Surrogate-model predictions

[ML-r²SCAN+rVV10] hexagonal PtSn(10-10) on top of cubic copper(I) bromide (100) (remark: this method failed a lab check: work of separation): work of separation = 0.9 J/m²
[ML-r²SCAN+rVV10] Pm-3m LaPb3(100) on Fm-3m MgS(100) (remark: this method failed a lab check: work of separation): work of separation = 0.6 J/m²
[ML-r²SCAN+rVV10] Cmcm LaRh(010) on Pm-3m ScAl3(110): work of separation = 2.3 J/m²
[ML-r²SCAN+rVV10] hexagonal erbium(10-11) on top of cubic terbium arsenide (100): work of separation = 2.4 J/m²
[ML-r²SCAN+rVV10] rhombohedral nickel(II) sulfide (11-20) on top of tetragonal barium ditelluride (112) (remark: this method failed a lab check: work of separation): work of separation = 0.7 J/m²
[ML-r²SCAN+rVV10] cubic aluminum(110) on top of monoclinic Ta2Se3(10-1): work of separation = 0.8 J/m²
[ML-r²SCAN+rVV10] monoclinic Pt6Si5(001) on top of hexagonal Nb4AlC3(0001): work of separation = 4.4 J/m²
[ML-r²SCAN+rVV10] hexagonal titanium monoselenide (10-10) on top of tetragonal Zr9S2(001): work of separation = 2.4 J/m²
[ML-r²SCAN+rVV10] cubic zinc selenide (110) on top of orthorhombic neodymium scandate (001): work of separation = 1.2 J/m²
[ML-r²SCAN+rVV10] cubic potassium iodide (100) on top of tetragonal CuBSe2(101): work of separation = 0.4 J/m²
[ML-r²SCAN+rVV10] P4/mmm NbRu(101) on P-6m2 TaN(11-20): work of separation = 4.2 J/m²
[ML-r²SCAN+rVV10] Pm-3m SmRh(110) on P-62m TaN(10-11): work of separation = 3 J/m²